Compound & Space group & Method & Stiffness coefficient c$_{13}$ [GPa] \\
\hline
Y$_5$Sn$_{10}$Pd$_{27}$Rh$_{18}$ & P4/mmm & ML-DFT-r2SCAN & 143 \\
TiPb2O6 & P42/mnm & ML-DFT-r2SCAN & 136 \\
MoPd6Ga & P4/mmm & ML-DFT-r2SCAN & 158 \\
Ni$_6$GeTe$_2$ & I4mm & ML-DFT-r2SCAN & 94 \\